Predictions of a model fitted to DFT for real and hypothetical materials:

Crystal & Space group & Theory & E_f [eV/atom] \\
\hline
Be4 Cd1 S1 Te4 & R3m & ML-HSE & -0.58 \\
Cu3 Ga1 Sc4 & Pbam & ML-r²SCAN & -0.36 \\